amorphous Y88Co12 oxide
functional: ML-r²SCAN with HSE06's shift
remark: a learned potential made the glass; this method failed a lab check
estimated Tauc gap: 4.23 eV

amorphous ZrO<sub>2</sub>-SiO<sub>2</sub>-Al<sub>2</sub>O<sub>3</sub>-HfO<sub>2</sub> (40 mol% SiO<sub>2</sub>, 7.4 mol% HfO<sub>2</sub> and 5.3 mol% Al<sub>2</sub>O<sub>3</sub>, balance ZrO<sub>2</sub>)
functional: ML-r²SCAN with HSE06's shift
remark: a learned potential made the glass; this method failed a lab check
estimated Tauc gap: 5.50 eV

amorphous Se<sub>42</sub>Si<sub>39</sub>As<sub>19</sub>
functional: ML-r²SCAN with HSE06's shift
remark: a learned potential made the glass; this method failed a lab check
estimated Tauc gap: 1.94 eV

amorphous Ge21Si79
functional: ML-r²SCAN with HSE06's shift
remark: a learned potential made the glass; this method failed a lab check
estimated Tauc gap: 1.25 eV

amorphous Zr48Co42Ca10 oxide
functional: ML-r²SCAN with HSE06's shift
remark: a learned potential made the glass; this method failed a lab check
estimated Tauc gap: 4.15 eV

amorphous Si39Ag16S45
functional: ML-r²SCAN with HSE06's shift
remark: a learned potential made the glass; this method failed a lab check
estimated Tauc gap: 1.69 eV

amorphous Si<sub>0.92</sub>Mg<sub>0.08</sub>O<sub>0.79</sub>N<sub>0.76</sub>
functional: ML-r²SCAN with HSE06's shift
remark: a learned potential made the glass; this method failed a lab check
estimated Tauc gap: 5.15 eV

amorphous Se61Hf17Ga16As6 oxide
functional: ML-r²SCAN with HSE06's shift
remark: a learned potential made the glass; this method failed a lab check
estimated Tauc gap: 4.63 eV

amorphous Te63La19Na18 oxide
functional: ML-r²SCAN with HSE06's shift
remark: a learned potential made the glass; this method failed a lab check
estimated Tauc gap: 3.76 eV

amorphous Se<sub>52</sub>As<sub>30</sub>Ta<sub>18</sub>
functional: ML-r²SCAN with HSE06's shift
remark: a learned potential made the glass; this method failed a lab check
estimated Tauc gap: 1.53 eV

amorphous Al<sub>0.93</sub>La<sub>0.07</sub>O<sub>1.19</sub>N<sub>0.21</sub>
functional: ML-r²SCAN with HSE06's shift
remark: a learned potential made the glass; this method failed a lab check
estimated Tauc gap: 5.38 eV

amorphous SiO<sub>2</sub>-GeO<sub>2</sub>-B<sub>2</sub>O<sub>3</sub>-Al<sub>2</sub>O<sub>3</sub> (30.6 mol% GeO<sub>2</sub>, 11.2 mol% B<sub>2</sub>O<sub>3</sub> and 6.5 mol% Al<sub>2</sub>O<sub>3</sub>, balance SiO<sub>2</sub>)
functional: ML-r²SCAN with HSE06's shift
remark: a learned potential made the glass; this method failed a lab check
estimated Tauc gap: 5.82 eV

amorphous Se<sub>80</sub>In<sub>12</sub>Sb<sub>8</sub>
functional: ML-r²SCAN with HSE06's shift
remark: a learned potential made the glass; this method failed a lab check
estimated Tauc gap: 1.23 eV

amorphous ZrO<sub>2</sub>-SiO<sub>2</sub>-HfO<sub>2</sub>-La<sub>2</sub>O<sub>3</sub> (18.5 mol% SiO<sub>2</sub>, 17.4 mol% HfO<sub>2</sub> and 2.6 mol% La<sub>2</sub>O<sub>3</sub>, balance ZrO<sub>2</sub>)
functional: ML-r²SCAN with HSE06's shift
remark: a learned potential made the glass; this method failed a lab check
estimated Tauc gap: 5.31 eV

amorphous Al<sub>0.94</sub>Zr<sub>0.06</sub>O<sub>1.42</sub>N<sub>0.07</sub>
functional: ML-r²SCAN with HSE06's shift
remark: a learned potential made the glass; this method failed a lab check
estimated Tauc gap: 5.34 eV

amorphous In8Se92
functional: ML-r²SCAN with HSE06's shift
remark: a learned potential made the glass; this method failed a lab check
estimated Tauc gap: 1.32 eV

amorphous Ta<sub>2</sub>O<sub>5</sub>-TiO<sub>2</sub>-Sc<sub>2</sub>O<sub>3</sub> (34.7 mol% TiO<sub>2</sub> and 10.7 mol% Sc<sub>2</sub>O<sub>3</sub>, balance Ta<sub>2</sub>O<sub>5</sub>)
functional: ML-r²SCAN with HSE06's shift
remark: a learned potential made the glass; this method failed a lab check
estimated Tauc gap: 4.43 eV

amorphous As29Se71
functional: ML-r²SCAN with HSE06's shift
remark: a learned potential made the glass; this method failed a lab check
estimated Tauc gap: 1.55 eV

amorphous Bi<sub>0.8</sub>Nb<sub>0.2</sub>O<sub>0.68</sub>N<sub>0.68</sub>
functional: ML-r²SCAN with HSE06's shift
remark: a learned potential made the glass; this method failed a lab check
estimated Tauc gap: 2.26 eV

amorphous Hf59Al30P7Sc4 oxynitride with 39% N
functional: ML-r²SCAN with HSE06's shift
remark: a learned potential made the glass; this method failed a lab check
estimated Tauc gap: 3.76 eV

amorphous TiO<sub>2</sub>-Y<sub>2</sub>O<sub>3</sub>-Li<sub>2</sub>O-ZrO<sub>2</sub> (15.4 mol% ZrO<sub>2</sub>, 10.1 mol% Y<sub>2</sub>O<sub>3</sub> and 8.3 mol% Li<sub>2</sub>O, balance TiO<sub>2</sub>)
functional: ML-r²SCAN with HSE06's shift
remark: a learned potential made the glass; this method failed a lab check
estimated Tauc gap: 4.27 eV

amorphous B<sub>2</sub>O<sub>3</sub>-SrO-SiO<sub>2</sub> (34.4 mol% SiO<sub>2</sub> and 27.4 mol% B<sub>2</sub>O<sub>3</sub>, balance SrO)
functional: ML-r²SCAN with HSE06's shift
remark: a learned potential made the glass; this method failed a lab check
estimated Tauc gap: 6.60 eV

amorphous TiO<sub>2</sub>-doped Y<sub>2</sub>O<sub>3</sub> (14.8 mol% TiO<sub>2</sub>)
functional: ML-r²SCAN with HSE06's shift
remark: a learned potential made the glass; this method failed a lab check
estimated Tauc gap: 4.67 eV

amorphous Ge<sub>40</sub>Te<sub>32</sub>Se<sub>28</sub>
functional: ML-r²SCAN with HSE06's shift
remark: a learned potential made the glass; this method failed a lab check
estimated Tauc gap: 0.68 eV

amorphous Ge8Ga7Se85
functional: ML-r²SCAN with HSE06's shift
remark: a learned potential made the glass; this method failed a lab check
estimated Tauc gap: 1.48 eV

amorphous Si<sub>0.6</sub>Sc<sub>0.21</sub>Mg<sub>0.12</sub>Al<sub>0.07</sub>ON<sub>0.49</sub>
functional: ML-r²SCAN with HSE06's shift
remark: a learned potential made the glass; this method failed a lab check
estimated Tauc gap: 4.72 eV

amorphous W69Sr31 oxide
functional: ML-r²SCAN with HSE06's shift
remark: a learned potential made the glass; this method failed a lab check
estimated Tauc gap: 4.47 eV

amorphous Si70Sr16Al14 oxide
functional: ML-r²SCAN with HSE06's shift
remark: a learned potential made the glass; this method failed a lab check
estimated Tauc gap: 6.70 eV

amorphous Sb<sub>0.4</sub>Se<sub>0.2</sub>S<sub>0.4</sub>
functional: ML-r²SCAN with HSE06's shift
remark: a learned potential made the glass; this method failed a lab check
estimated Tauc gap: 1.64 eV

amorphous Te<sub>80</sub>Ge<sub>12</sub>Sb<sub>8</sub>
functional: ML-r²SCAN with HSE06's shift
remark: a learned potential made the glass; this method failed a lab check
estimated Tauc gap: 0.54 eV

amorphous Se<sub>81</sub>W<sub>19</sub>
functional: ML-r²SCAN with HSE06's shift
remark: a learned potential made the glass; this method failed a lab check
estimated Tauc gap: 1.56 eV

amorphous Bi<sub>2</sub>O<sub>3</sub>-SrO-CaO-ZrO<sub>2</sub> (40.8 mol% Bi<sub>2</sub>O<sub>3</sub>, 9.9 mol% CaO and 7 mol% ZrO<sub>2</sub>, balance SrO)
functional: ML-r²SCAN with HSE06's shift
remark: a learned potential made the glass; this method failed a lab check
estimated Tauc gap: 3.14 eV